Estimates, from a fitted model

# ML-estimated volume per atom [Å³]; ML-estimated thermal conductivity [W/(m K)]; ML-estimated bulk modulus [GPa]
PH$_{7}$C$_{8}$SO$_{3}$ is 10.99, 2.0, 13
VSn$_{2}$S$_{4}$ is 21.9, 1.1, 34
Ca4Sb6Pt7 is 21.6, 14, 100
SrHgS$_{2}$ is 25.9, 0.9, 41
K2Zr3HfO9 [P63/m] is 14.12, 3.1, 130
ZnIn$_{4}$SeAs$_{4}$ is 26.9, 5.0, 58
MnH₈Br₂O₄ is 11.88, 1.3, 23
Li3Au2Ge3 is 16.09, 21, 66